Machine-learning estimates, not calculations

[ML-HSE06] zinc-blende GaAs, complex of Si in place of one Ga atom and Ti at a Ga site (remark: shallow levels aren't counted): ε(+2/+1) − E_V = 0.39 eV
[surrogate HSE06] monoclinic ZrO2, complex of N at an interstitial site and B occupying one Zr site at nearest-neighbour separation (remark: shallow levels aren't counted): +3/+2 ionization level above the VBM = 0.74 eV
[estimated HSE06] 4H-SiC, Nb substituting for C paired with a V_Si vacancy (remark: shallow levels aren't counted): (-1/-2) level measured from the valence band maximum = 2.39 eV
[ML-predicted HSE06] α-quartz SiO2, Mg on Si's site next to Re on Si's site (remark: shallow levels aren't counted): location of ε(-1/-2) above the valence band edge = 6.28 eV